Estimates for ideal, clean interfaces

Crystal  Method  Remark  Work of separation [J/m²]
cubic C (111) on triclinic Ca2V2O7 (001)  surrogate r²SCAN+rVV10  -  1.79
cubic Pd13Te3 (111) on hexagonal HfB2 (10-11)  surrogate r²SCAN+rVV10  -  3.79
cubic TmAu (110) on cubic LaNi2 (111)  surrogate r²SCAN+rVV10  -  2.21
Fm-3m Ni(100) on P-3m1 CaCd2Sb2(10-11)  surrogate r²SCAN+rVV10  this method failed a lab check: work of separation  2.16
hexagonal Pd2Si (11-21) on delafossite PtCoO2 (0001)  surrogate r²SCAN+rVV10  -  5.08
rhombohedral BaTiF6 (01-12) on SiO2 (001) (I-42d)  surrogate r²SCAN+rVV10  -  1.82
P4/mmm MnPt(110) on Fm-3m Co2FeAl(110)  surrogate r²SCAN+rVV10  -  4
hexagonal K3As (10-11) on rock-salt NiO (100)  surrogate r²SCAN+rVV10  -  0.52
hexagonal LiPd (10-11) on L12 NbRh3 (100)  surrogate r²SCAN+rVV10  -  3.38
cubic HoTl (100) on monoclinic Al2O3 (100)  surrogate r²SCAN+rVV10  this method failed a lab check: work of separation  1.18
tetragonal RbN3 (100) on rhombohedral RbSmO2 (0001)  surrogate r²SCAN+rVV10  -  0.35
fcc Al (110) on hexagonal Zr5Al3C (10-10)  surrogate r²SCAN+rVV10  -  2.85
rutile RuO2 (100) on cubic NbC (100)  surrogate r²SCAN+rVV10  -  1.64
bcc Li (110) on cubic Co2MnGa (111)  surrogate r²SCAN+rVV10  -  2.62
Immm Li2PdO2(001) on R-3m CuRhO2(10-14)  surrogate r²SCAN+rVV10  -  0.9
MAX-phase Ti2GaN (0001) on tetragonal Hf3Si2 (111)  surrogate r²SCAN+rVV10  -  4.29